| Compound | Symmetry | System | Method | Remark | Result |
|---|---|---|---|---|---|
| Sr3(BO3)Sn | P21/c | - | ML-DFT-r2SCAN | - | refractive index 2.4 |
| Na2Pt(CrO2)4Cl2 | P21/c | - | ML-DFT-r2SCAN | - | compressional wave velocity 5.6 km s⁻¹ |
| Sc₄SnSi | P4/mcc | - | ML-DFT-r2SCAN | - | N(EF) including spin-orbit coupling 0.7 per eV per atom |
| Ti₃Nb₃P₄ | R-3m | - | ML-DFT-r2SCAN | - | cohesive energy including spin-orbit coupling 5.8 eV per atom |
| C₁₃H₁₃BrO₄Ir | P-1 | - | ML-r2SCAN+rVV10 | - | crystallographic density Dx 2.5 g/cm3 |
| Sc₂MnNi₈Ru₂S₁₁ | Cm | - | ML-DFT-r2SCAN | - | localized surface plasmon resonance quality factor −ε1/ε2 at 633 nm 0.0 |
| orthorhombic InGaN₂(100) [wurtzite (11-20)]/monoclinic BiO₂(100) | - | - | ML-r2SCAN+rVV10 | - | shortest distance across the interface 1.9 angstrom |
| FeNi2AgS | P4/mmm | - | ML-DFT-r2SCAN | - | bulk resistivity × electron mean free path 22 ×10⁻¹⁶ Ω m² |
| hexagonal WS₂(0001) contacted by hexagonal ScB₂(10-11) | - | - | ML-r2SCAN+rVV10 with HSE06 band edges | this method failed a lab check | hole barrier height 1.1 eV |
| Ba₃Mg₇Ga₄ | C2/m | - | ML-DFT-r2SCAN | - | localized surface plasmon resonance quality factor −ε1/ε2 at 633 nm 0.2 |
| SrLaBiFeO₆ | Pc | - | ML-r2SCAN+U | - | specific heat at constant volume at 298 K 0.37 J/g·K |
| TeO(PO₄) | Cc | - | ML-r2SCAN+U and HSE06 | - | effective e33 along the optimum direction 1.9 C m⁻² |
| NaSmV₂O₇ | R3 | - | ML-DFT-r2SCAN | - | lattice vibrational free energy at 298 K 37 meV/atom |
| Ba₂MgB₂S₆ | R-3m | - | ML-r2SCAN + spin-orbit coupling | - | k-linear conduction-band spin-splitting coefficient 0.000 eV Å |
| rubidium tetrachlorogallate | R3c | - | ML-r2SCAN+U+rVV10 | - | valence-band density-of-states effective mass 10 m0 |
| La₄As₂Te₃ | Pnma | at T = 300 K | ML-r2SCAN+rVV10 | - | specific-heat-weighted anharmonic phonon linewidth in percent of frequency 1.1 |
| Rb3ZnBr5 | Pnma | - | ML-r2SCAN+rVV10 | - | stiffness matrix element C11 22 GPa |
| Sc₂AlGaP₂Rh₄ | P4/mbm | - | ML-DFT-r2SCAN | - | reflectance (λ = 650 nm) 50 % |
| orthorhombic SrSn(010)/trigonal Sm₂O₂S(0001) | - | - | ML-r2SCAN+rVV10 | - | dipole potential step across the interface -0.1 eV |
| Sc₃Mg₄Ag₂ | P-62m | - | ML-DFT-r2SCAN | - | crystallographic density Dx 3.8 g/cm3 |
| Ti₃Co₆Si₁₁Mo₃ | P-3 | - | ML-DFT-r2SCAN | - | bulk resistivity × electron mean free path 29 ×10⁻¹⁶ Ω m² |
| Cd4Te3S | Pmn21 | at 300 K | ML-r2SCAN+rVV10 | - | κph with boundary scattering for 100 nm grains 1.4 W/m·K |
| Mg₃BeCr₈F₄₈ | P-1 | at T = 300 K | ML-r2SCAN+rVV10 | - | ρc_v 2.6 MJ/(m³ K) |
| film of brownmillerite Ca₂Al₂O₅(010) on tetragonal GeO₂(100) | - | - | ML-r2SCAN+rVV10 with HSE06 band edges | - | conduction band offset ΔEc (positive if lower in GeO₂) 2.8 eV |